Machine-learning estimates, not calculations

Calculations on hexagonal MgB2(10-11) with an orthorhombic SrSn(010) overlayer with ML-estimated r2SCAN+rVV10 yield an ideal work of separation (W_sep) of 1 J m-2.
With ML-estimated r2SCAN+rVV10, we obtain for P-3m1 Zr5Te6(11-20) on Pnma Sr3SiO(001) (remark: this method failed a lab check: work of separation) an ideal work of separation (W_sep) of 1.08 J m-2.
Calculations on η′-Cu6Sn5(001) with a cubic ScPt3(110) overlayer with ML-estimated r2SCAN+rVV10 yield an ideal work of separation (W_sep) of 3.39 J m-2.
Calculations on R-3m Sb(0001) on Pm-3m K3AuO(110) with ML-estimated r2SCAN+rVV10 (remark: this method failed a lab check: work of separation) yield an ideal work of separation (W_sep) of 0.29 J m-2.